Within ML-r²SCAN, Rh3AuZn4 [Pmmm] is found to have a predicted energy gap of 0.00 eV.
Within ML-r²SCAN, Rb3U3CoRh3SeS10 [Cmcm] is found to have a plasma frequency of 1.11 eV.